Estimates from a network trained on simulations for materials that may not exist.

According to ML-r2SCAN+U, Ca1 Ni4 O8 (space group R$\bar{3}$m) has an estimated band gap of 0.57 eV.
According to ML-PBEsol, As1 V1(001) surface (space group I4$_{1}$md) has a surface energy of 2.19 J/m2.
According to ML-r2SCAN, Ga2W6N9 (space group P-62m) (remark: without LO-TO splitting) has a top optical phonon of 776 cm-1.
At the ML-r2SCAN and HSE06 level, Ag1 Au1 F5 (space group P$\bar{1}$) shows a static permittivity of 5.77.
At the ML-r2SCAN level, the (101) surface of La5Ge2Bi (space group I4/mcm) shows a surface energy of 0.84 J/m2.
According to an ML model of a dielectric-dependent hybrid + SOC, the β-(In$_{0.125}$Ga$_{0.875}$)$_{2}$O$_{3}$/β-Al$_{1.25}$In$_{0.5}$Ga$_{0.25}$O$_{3}$ heterojunction grown on β-Ga$_{2}$O$_{3}$(001) (remark: this method failed a lab check) has a hole barrier from the first layer into the second of 0.13 eV.
According to ML-r2SCAN, crystalline Nb$_{3}$HfC$_{4}$ deposited on Al$_{2}$O$_{3}$ (remark: a learned potential made the glass) has a unrelaxed work of separation of 1.28 J/m².
At the ML-r2SCAN+rVV10 level, AuAlNi2 (space group Ibam) shows a shear modulus of 63 GPa.
At the ML-HSE06 + SOC level, the AlP/InAlAs (In fraction 0.75) heterojunction grown on CdSe$_{0.375}$Te$_{0.625}$(110) (remark: this method failed a lab check) shows an electron barrier from the first layer into the second of -0.22 eV.
At the ML-r2SCAN level, Al1 H1 Te1 (space group P2$_{1}$2$_{1}$2$_{1}$) shows a mean electron mass of 0.48 m_e.
At the ML-HSE06 level, the K vacancy in In1 K1 S1 Se2 Si1 (space group C2/m) (remark: further charges may be stable) shows a transition level above valence band (0/-1) of 0.18 eV.
According to ML-r2SCAN+rVV10 with HSE06 band edges, tetragonal ZrSiO$_{4}$(100) with a rhombohedral Sb$_{2}$Te$_{3}$(0001) overlayer has a valence offset (film less substrate) of 4.07 eV.
At the ML-r2SCAN+rVV10 level, the Ni$_{2}$Si(210)–Pd(001) interface (remark: this method failed a lab check) shows a work of separation of 4.04 J/m².
At the ML-r2SCAN level, a-Fe$_{71}$B$_{15}$Si$_{14}$ (remark: a learned potential made the glass; the modulus is about 15% above a fully relaxed glass's) shows a Young's modulus of 172 GPa.
According to ML-r2SCAN, Au1 B12 Li1 Lu2 Ru3 (space group P2/c) has an estimated band gap of 0.00 eV.
According to ML-r2SCAN, Be4 C5 Co2 Si6 Zr6 (space group C2/m) has an estimated band gap of 0.00 eV.